Machine-learning estimates, not calculations

## TaMoN(001) (P4/nmm)/LaRh(010) (Cmcm)
ML-estimated r²SCAN+rVV10 results
work of separation: 1.41 J/m²

## Ta₄AlC₃(0001) (P6₃/mmc)/LaCuO₃(101̄4) (R3̄c)
ML-estimated r²SCAN+rVV10 results
work of separation: 5.34 J/m²

## InTe(110) (Fm3̄m)/Ag₂BaS₂(0001) (P3̄m1)
ML-estimated r²SCAN+rVV10 results
remark: this method failed a lab check: work of separation
work of separation: 0.65 J/m²

## Pd(111) on YVO4(100) (zircon structure)
ML-estimated r²SCAN+rVV10 results
remark: this method failed a lab check: a work of adhesion's change between two substrates
work of separation: 0.93 J/m²

## Pm-3m LaPb3(110) on Im-3m Na(110)
ML-estimated r²SCAN+rVV10 results
work of separation: 0.96 J/m²

## Pm-3m Ni3Ge(110) on R-3c AlF3(11-20)
ML-estimated r²SCAN+rVV10 results
remark: this method failed a lab check: work of separation
work of separation: 0.67 J/m²

## Ir(111) (Fm3̄m)/W₂C(101) (Pbcn)
ML-estimated r²SCAN+rVV10 results
work of separation: 4.96 J/m²

## I4/mcm Hf2Ge(101) on P21/c Pd7Se2(10-1)
ML-estimated r²SCAN+rVV10 results
work of separation: 4.01 J/m²

## Sr₄As₂O(001) (I4/mmm)/WO₃(001) (P4/nmm)
ML-estimated r²SCAN+rVV10 results
work of separation: 0.74 J/m²

## TbTe(100) (Fm3̄m)/YGa₂(0001) (P6/mmm)
ML-estimated r²SCAN+rVV10 results
work of separation: 1.52 J/m²

## Co₂MnSi(111) (Fm3̄m)/NiSb(101̄0) (P6₃/mmc)
ML-estimated r²SCAN+rVV10 results
work of separation: 2.83 J/m²

## ZnSiAs₂(110) (I4̄2d)/InGaN₂(100) (Pmc2₁) [wurtzite (11-20)]
ML-estimated r²SCAN+rVV10 results
work of separation: 1.38 J/m²

## TaS₂(0001) (P6₃/mmc)/PrMg₂(110) (Fd3̄m)
ML-estimated r²SCAN+rVV10 results
work of separation: 2.46 J/m²

## CsPbF₃(110) (Pm3̄m)/GaP(110) (F4̄3m)
ML-estimated r²SCAN+rVV10 results
work of separation: 0.53 J/m²

## CrO₂(101) (P4₂/mnm)/CaAl₄O₇(100) (C2/c)
ML-estimated r²SCAN+rVV10 results
remark: this method failed a lab check: work of separation
work of separation: 1.67 J/m²

## Cu(100) (Fm3̄m)/LaH₂(111) (Fm3̄m)
ML-estimated r²SCAN+rVV10 results
work of separation: 1.93 J/m²

## VIr₃(110) (Pm3̄m)/ZnTe(110) (F4̄3m)
ML-estimated r²SCAN+rVV10 results
remark: this method failed a lab check: work of separation
work of separation: 2.14 J/m²

## Im-3m Nb(110) on R32 Ni3S2(01-12)
ML-estimated r²SCAN+rVV10 results
work of separation: 3.51 J/m²

## PbTiO₃(100) (Pm3̄m)/Rb₂O(110) (Fm3̄m)
ML-estimated r²SCAN+rVV10 results
work of separation: 1.68 J/m²

## IrSi(010) (Pnma)/Pt(100) (Fm3̄m)
ML-estimated r²SCAN+rVV10 results
work of separation: 4.27 J/m²

## I4/mmm Pt2Si(112) on Fd-3m HfMo2(100)
ML-estimated r²SCAN+rVV10 results
work of separation: 4.53 J/m²

## LaTe(100) (Fm3̄m)/TiTc(100) (Pm3̄m)
ML-estimated r²SCAN+rVV10 results
work of separation: 2.41 J/m²

## ZrSi₂(021) (Cmcm)/YSb(100) (Fm3̄m)
ML-estimated r²SCAN+rVV10 results
work of separation: 1.09 J/m²

## CuBS₂(110) (I4̄2d)/AgGaSe₂(110) (I4̄2d)
ML-estimated r²SCAN+rVV10 results
work of separation: 0.35 J/m²